| crystal | space group | theory | ε″ (interband, 1 eV) |
|---|---|---|---|
| tetragonal Sr2Ag3GaHo4 | P-4m2 | ML-DFT (r2SCAN) | 32.2 |
| triclinic Hf12Zn7Pd4Pt8RhAu4 | P1 | ML-DFT (r2SCAN) | 32.4 |